Compound, Symmetry, Case, Method, Remark, Result
HfRhAl, Pnma, -, ML-DFT-r2SCAN, -, plasma frequency 3.38 eV
NbPd3(001) (I4/mmm)/molybdenum dioxide (101) (P42/mnm) junction, -, -, ML-r2SCAN+rVV10, this method failed a lab check, work of separation 3.63 J/m²
PtS2, No. 164, "Pt_S + S_Pt antisite pair, charge: 0", ML-r2SCAN+rVV10, -, energy to exchange two nearby atoms 3.56 eV
Nb3Pt/indium arsenide (110), -, -, ML-DFT-r2SCAN, -, interface energy 0.76 J/m²
"InAsSb (12.5% Sb)–In0.8125Al0.1875As0.5Sb0.5 heterointerface, strained to InP (001)", -, -, ML-HSE06 + SOC, this method failed a lab check, hole barrier from the first layer into the second -0.25 eV
glassy magnesium-tellurium (22 at.% Mg and 78 at.% Te), -, -, ML-DFT-r2SCAN, a learned potential made the glass, static dielectric constant 25.9
Cs2SrP2O6, R-3m, -, "ML-r2SCAN, quasi-harmonic to first order", -, mean linear thermal expansion at 300 K by r2SCAN 14.0 10⁻⁶/K
Zn6Pb2N, Fm-3m, -, ML-DFT-r2SCAN, -, shear modulus 14.3 GPa
MoIr2, No. 63, -, "ML-r2SCAN, from the Fermi surface", -, mean plasma frequency 5.55 eV
"melt-quenched amorphous zirconium-copper-aluminum-barium (34 at.% Zr, 27 at.% Cu, 21 at.% Al and 18 at.% Ba)", -, -, ML-DFT-r2SCAN, a learned potential made the glass; the modulus is about 15% above a fully relaxed glass's, Young's modulus 45.0 GPa
double perovskite La2ZnPtO6, -, I dopant on an O site (I_{O}), ML-DFT-HSE06, further charges may be stable, transition level above valence band (0/-1) 2.56 eV
Ba2CaAl4Pd, No. 63, -, ML-DFT-r2SCAN, -, predicted band gap 0.00 eV
Gd6NpO12, No. 148, Mn dopant on a Np site (Mn_{Np}), ML-DFT-HSE06, further charges may be stable, transition level above valence band (0/-1) 0.89 eV
CsCoSe2, No. 2, -, ML-DFT-r2SCAN, -, formation energy -0.77 eV/atom
glassy Si17.2Sr15Ta5.2O62.5, -, -, an ML model of a learned potential, -, density 4.14 g/cm³
ML platinum diselenide/tin(100), -, -, ML-r2SCAN+rVV10, -, unrelaxed work of separation 0.49 J/m²
TiTa2Si2, P4/mbm, -, ML-DFT-r2SCAN, -, formation energy -0.72 eV/atom
amorphous Al59Si33Ti8 oxide, -, -, ML-DFT-HSE06, a learned potential made the glass, predicted gap with tail states 4.55 eV
Ag3In4, No. 166, -, ML-r2SCAN+D4, -, bulk modulus 65 GPa
Ba12AgPt5Au3, No. 11, -, ML-r2SCAN+rVV10, -, shear modulus 10.8 GPa
La3PdZn2, No. 123, -, ML-DFT-r2SCAN, -, plasma frequency 4.08 eV
Ni2Ga2O5, P21, -, ML-r2SCAN+U and HSE06, -, static dielectric constant 9.7
"GaAsP (12.5% P)–HgZnS (25% Hg) heterointerface, strained to InP (001)", -, -, ML-HSE06 + SOC, this method failed a lab check, hole barrier from the first layer into the second 0.97 eV
LaCu5Zn7, No. 44, -, ML-DFT-r2SCAN, -, plasma frequency 4.54 eV